Approximate values from a learned model for materials that may not exist (not calculations):

ML-r2SCAN+rVV10 with HSE06 band edges gives Se vacancy in Bi4Te3Se3 (R3m) (in the growth that favours it most) (remark: further charges may be stable) a formation energy ΔE_f with the Fermi level at the center of the bandgap of 0.86 eV.
ML-r2SCAN with HSE06 band edges gives Mn on Ga's site in Ga2AsP (P-4m2) (in the growth that favours it most) (remark: further charges may be stable) a formation energy ΔE_f with the Fermi level at the center of the bandgap of 0.39 eV.
an ML model of the study of a defect (r2SCAN+rVV10, against HSE06's band edges) predicts that a nitrogen atom occupying a phosphorus lattice site in Mg2P2Se6 (C2/m) (remark: further charges may be stable) has a defect formation energy E_f (E_F at midgap, most favorable chemical potentials) of 2.48 eV.
ML-r2SCAN+rVV10 with HSE06 band edges predicts that a strontium atom occupying a silver lattice site in SnCdAg2S4 (Pc) (defect formation energy minimized over growth conditions) (remark: further charges may be stable) has a formation energy ΔE_f with the Fermi level at the center of the bandgap of 0.84 eV.
an ML model of the study of a defect (r2SCAN+rVV10, against HSE06's band edges) gives a barium atom occupying a rubidium lattice site in MgYRbTe3 (Cmcm) (remark: further charges may be stable) a defect formation energy E_f (E_F at midgap, most favorable chemical potentials) of -0.16 eV.
ML-r2SCAN with HSE06 band edges predicts that Li on Ca's site in Ca2TiO4 (Pnma) (in the growth that favours it most) (remark: further charges may be stable) has a formation energy ΔE_f with the Fermi level at the center of the bandgap of 0.63 eV.
ML-r2SCAN with HSE06 band edges predicts that interstitial Se in GaAlSe2 (I4/mcm) (in the growth that favours it most) (remark: further charges may be stable) has a formation energy ΔE_f with the Fermi level at the center of the bandgap of 1.78 eV.
ML-r2SCAN with HSE06 band edges predicts that a bromine atom occupying an oxygen lattice site in spinel Mg2SiO4 (defect formation energy minimized over growth conditions) (remark: further charges may be stable) has a formation energy ΔE_f with the Fermi level at the center of the bandgap of 4.10 eV.
an ML model of the study of a defect (r2SCAN, against HSE06's band edges) gives a hydrogen interstitial defect in Ba2PN3 (Cmce) (remark: further charges may be stable) a defect formation energy E_f (E_F at midgap, most favorable chemical potentials) of 0.94 eV.
ML-r2SCAN with HSE06 band edges gives a native oxygen interstitial in ZnCa3O4 (Cm) (defect formation energy minimized over growth conditions) (remark: further charges may be stable) a formation energy ΔE_f with the Fermi level at the center of the bandgap of 1.32 eV.
an ML model of the study of a defect (r2SCAN, against HSE06's band edges, with one trapped carrier's self-interaction removed) gives a zinc atom occupying an indium lattice site in RhIn7Ca4O16 (Pm) (remark: further charges may be stable) a defect formation energy E_f (E_F at midgap, most favorable chemical potentials) of 0.28 eV.
ML-r2SCAN with HSE06 band edges predicts that a silicon atom occupying a gallium lattice site in Ga4MgAs4S (R3m) (defect formation energy minimized over growth conditions) (remark: further charges may be stable) has a formation energy ΔE_f with the Fermi level at the center of the bandgap of 0.15 eV.